Estimates from a network trained on simulations for possibly hypothetical materials

Cs3Na7Hf2PbO11 (P-1)
functional: ML-DFT-HSE06
predicted E_gap: 3.39 eV

SnTi16Ba15O48 (Fmm2)
functional: ML-GW (G0W0 from r2SCAN)
predicted E_gap: 3.22 eV

Gd2Rb2KSbSe3S3 (P-1)
functional: ML-DFT-HSE06
predicted E_gap: 2.58 eV

Ti20KO8N16 (P-3m1)
functional: ML-DFT-HSE06
predicted E_gap: 0.00 eV

Sr5CaBr12 (C2/m)
functional: ML-DFT-HSE06
predicted E_gap: 5.60 eV

Bi7CuSb24Se48 (Cm)
functional: ML-DFT-HSE06
predicted E_gap: 0.53 eV

Cr2V2MnSb5O18 (P1)
functional: ML-DFT-HSE06
predicted E_gap: 1.99 eV

Mo3H2O6 (P21/c)
functional: ML-DFT-HSE06
predicted E_gap: 1.74 eV